Estimated by a model fitted to DFT

estimated r²SCAN+rVV10 run on P63/mmc Hf(10-11) on P6/mmm SrAg5(10-10) finished: work of separation = 2.67 J m⁻²
estimated r²SCAN+rVV10 run on MgTi2O5(110)/AgTaF6(001) junction finished: work of separation = 0.76 J m⁻²
estimated r²SCAN+rVV10 run on Fm-3m Au(100) on Pa-3 PtAs2(100) (remark: this method failed a lab check: work of separation) finished: work of separation = 2.05 J m⁻²
estimated r²SCAN+rVV10 run on Ni3C(11-23)/Nb5Te4(100) junction finished: work of separation = 1.7 J m⁻²
estimated r²SCAN+rVV10 run on BaB2Se6(001)/AlGaAs2(001) [zincblende (100)] junction finished: work of separation = 0.27 J m⁻²
estimated r²SCAN+rVV10 run on Rh(001) on Nb-ended Nb2AlC(0001) (211 MAX structure) (remark: this method has passed no lab check, and failed one on pairs that react) finished: work of separation = 6.5 J m⁻²
estimated r²SCAN+rVV10 run on PtCoO2(0001)/Co2AlSi2(01-11) junction finished: work of separation = 5.26 J m⁻²
estimated r²SCAN+rVV10 run on hexagonal Co(0001)/RuO2(110) junction finished: work of separation = 2.45 J m⁻²
estimated r²SCAN+rVV10 run on MgCu2(111)/Pm(0001) junction finished: work of separation = 2.76 J m⁻²
estimated r²SCAN+rVV10 run on Cmcm CrB(010) on Pnma SrH2(100) (remark: this method failed a lab check: work of separation) finished: work of separation = 1.89 J m⁻²
estimated r²SCAN+rVV10 run on TaC(100)/Y2C3(100) junction finished: work of separation = 1.77 J m⁻²
estimated r²SCAN+rVV10 run on TaSi2(0001)/CuNbO3(021) junction (remark: this method failed a lab check: work of separation) finished: work of separation = 1.89 J m⁻²